Estimated by a model fitted to DFT

estimated HSE06 gives interstitial tungsten diffusion in β-gallium(III) oxide (charge state +1) a migration barrier of 0.96 eV. ML-estimated r²SCAN predicts that Sc migration by the interstitial mechanism in Y2O3 (space group Ia-3) (bixbyite, charge +3) has a migration barrier of 1.74 eV. estimated r²SCAN predicts that interstitial cobalt diffusion in zinc blende ZnTe (charge state +1) has a migration barrier of 0.43 eV. estimated HSE06 gives Al migration by the interstitial mechanism in SiGe (space group F-43m) (ordered zinc-blende, charge +3) a migration barrier of 0.9 eV. ML-predicted HSE06 predicts that P migration by the vacancy mechanism in MgO (space group Fm-3m) (rock-salt, on Mg's site, paired with a vacancy of Mg, charge -1) has a migration barrier of 2.45 eV. ML-estimated HSE06 predicts that interstitial germanium diffusion in bixbyite scandia (charge state +2) has a migration barrier of 1.72 eV. surrogate HSE06 predicts that interstitial fluorine diffusion in tetragonal STO (charge state +1) has a migration barrier of 2.27 eV. ML-estimated r²SCAN predicts that interstitial arsenic diffusion in ordered crystalline IGZO (charge state +5) has a migration barrier of 1.98 eV. estimated r²SCAN predicts that interstitial niobium diffusion in rhombohedral LAO (charge state +1) has a migration barrier of 1.59 eV. ML-r²SCAN gives interstitial ruthenium diffusion in zinc blende cadmium telluride (charge state +2) a migration barrier of 0.88 eV. estimated HSE06 gives interstitial gold diffusion in ordered ferroelectric Hf$_{0.5}$Zr$_{0.5}$O$_2$ (charge state +1) a migration barrier of 1.29 eV. ML-estimated HSE06 predicts that interstitial iron diffusion in zircon-type hafnium silicate (charge state +2) has a migration barrier of 0.52 eV.